Estimates for ideal, clean interfaces

With estimated r2SCAN+rVV10, we obtain for orthorhombic Ir₂Si(100) grown on trigonal PtSe₂(0001) an ideal work of separation of 1.72 J m-2.
With estimated r2SCAN+rVV10, we obtain for tetragonal Mo₂N(101) grown on cuprite Cu₂O(110) (remark: this method failed a lab check: work of separation) an ideal work of separation of 3.68 J m-2.
Calculations on hexagonal Co(0001) grown on trigonal La₂O₃(0001) with estimated r2SCAN+rVV10 (remark: this method failed a lab check: work of separation) yield an ideal work of separation of 1.25 J m-2.
Calculations on orthorhombic Bi₂GeO₅(110) grown on cubic Cu₃NbSe₄(110) with estimated r2SCAN+rVV10 yield an ideal work of separation of 0.94 J m-2.